compound, symmetry, case, functional, surface energy σ [J/m²]
Tb3La3Si4, Amm2, (1 3 1)-oriented surface, ML-r2SCAN meta-GGA, 1.1